Estimates from a network trained on simulations for possibly hypothetical materials:

ML-r²SCAN run on Al1 Sc1 Te3 (R3c, no. 161) finished: longitudinal e_max = 0.30 C/m2
ML-r²SCAN and HSE06 run on Ga1 Ho3 Ni1 S7 (P6_3, no. 173) finished: longitudinal e_max = 0.80 C/m2